# Predictions of a model fitted to DFT for materials that may not exist (not simulated directly)

Fddd Sc2Se3 (001) with a P6_3/mmc Cr2AlC (0001) overlayer was studied in ML-r2SCAN+rVV10 with HSE06 band edges (remark: this method failed a lab check), where its Schottky barrier Φ_n equals 0.18 eV.
Pmn2_1 Cu2MgSiSe4 (010) with a P4_2/mnm TaO2 (100) overlayer was studied in ML-r2SCAN+rVV10 with HSE06 band edges (remark: this method failed a lab check), where its Schottky barrier Φ_n equals 0.92 eV.
I4/mmm Sr2TiO4 (001) with a Fm-3m YSe (100) overlayer was studied in ML-r2SCAN+rVV10 with HSE06 band edges (remark: this method failed a lab check), where its Schottky barrier Φ_n equals -0.06 eV.
Within ML-r2SCAN+rVV10 with HSE06 band edges, F-43m SiGe (110) with an I4/mcm CuAl2 (211) overlayer (remark: this method failed a lab check) is found to have a Schottky barrier Φ_n of 0.77 eV.
Within ML-r2SCAN+rVV10 with HSE06 band edges, Fd-3m Gd2Ti2O7 (110) with a Fm-3m NdTe (100) overlayer (remark: this method failed a lab check; 4f levels left out) is found to have a Schottky barrier Φ_n of 0.43 eV.
Pnnm OsSb2 (010) with a P-3m1 Ag2F (01-11) overlayer was studied in ML-r2SCAN+rVV10 with HSE06 band edges (remark: this method failed a lab check), where its Schottky barrier Φ_n equals 0.06 eV.
Fm-3m ZrO2 (111) with a R-3m PtCoO2 (01-12) overlayer was studied in ML-r2SCAN+rVV10 with HSE06 band edges (remark: this method failed a lab check), where its Schottky barrier Φ_n equals 1.99 eV.
Within ML-r2SCAN+rVV10 with HSE06 band edges, Fd-3m SrPd2(110) on Pmc21 AlGaN2(100) [wurtzite (11-20)] (remark: this method failed a lab check) is found to have a Schottky barrier Φ_n of 2.14 eV.
Within ML-r2SCAN+rVV10 with HSE06 band edges, Pnma Sr2Sn (001) with an I4_1md NbP (001) overlayer (remark: this method failed a lab check) is found to have a Schottky barrier Φ_n of 0.31 eV.
Cm Au4C (010) with a Pm-3m RuAl (100) overlayer was studied in ML-r2SCAN+rVV10 with HSE06 band edges (remark: this method failed a lab check), where its Schottky barrier Φ_n equals 0.44 eV.
Pm-3m BaSnO3 (100) with an I4/mcm CuAl2 (211) overlayer, coincidence cell 3 was studied in ML-r2SCAN+rVV10 with HSE06 band edges (remark: this method failed a lab check), where its Schottky barrier Φ_n equals -0.65 eV.
Fddd Sc2Se3 (001) with a P4/mmm MnGa (001) overlayer was studied in ML-r2SCAN+rVV10 with HSE06 band edges (remark: this method failed a lab check), where its Schottky barrier Φ_n equals 0.18 eV.
Fm-3m Ag(111) on P42/mnm SnO2(100) was studied in ML-r2SCAN+rVV10 with HSE06 band edges (remark: this method failed a lab check), where its Schottky barrier Φ_n equals -0.36 eV.
Fd-3m La2Hf2O7 (110) with a Pnma Cr3C2 (101) overlayer was studied in ML-r2SCAN+rVV10 with HSE06 band edges (remark: this method failed a lab check), where its Schottky barrier Φ_n equals 2.01 eV.
Within ML-r2SCAN+rVV10 with HSE06 band edges, P6_3mc AlN (11-20) with a Pm-3m ScAl3 (100) overlayer, coincidence cell 2 (remark: this method failed a lab check) is found to have a Schottky barrier Φ_n of 2.43 eV.
Within ML-r2SCAN+rVV10 with HSE06 band edges, P-3m1 SnSe2 (0001) with a P6_3/mmc Ru (0001) overlayer (remark: this method failed a lab check) is found to have a Schottky barrier Φ_n of 0.20 eV.